Approximate values from a learned model for materials that may not exist (not first-principles results).

Q: What does ML-DFT (r2SCAN) give for TiPtAuIn (space group F-43m)?
A: The bulk modulus is 160 GPa.

Task: estimate the ML-DFT (r2SCAN) result for Bi3Si on amorphous SiO2 (remark: a learned potential made the glass; this method failed a lab check).
Answer: EWF 4.03 eV

Task: estimate the ML-DFT (r2SCAN) result for NaDySe2 (space group R-3m).
Answer: bulk modulus 42.6 GPa

Q: What does ML-DFT (r2SCAN) give for MgPt7Ge2 (space group #139)?
A: The predicted bandgap energy is 0.00 eV.

Task: estimate the ML-DFT (PBEsol) result for Ta4ZnN4 (space group #87).
Answer: bulk modulus 280 GPa

Task: estimate the ML-r2SCAN+U result for Ni2B2O5 (space group #2).
Answer: bulk modulus 148 GPa

Q: What does ML-r2SCAN+rVV10 with HSE06 band edges give for monolayer GaSe on NbSe2 (remark: this method failed a lab check)?
A: The Schottky barrier Φn is 2.16 eV.

Q: What does ML-r2SCAN+rVV10, with PBEsol+U's ε∞ give for Tl2MnSiTe4 (space group #121)?
A: The static εr is 28.3.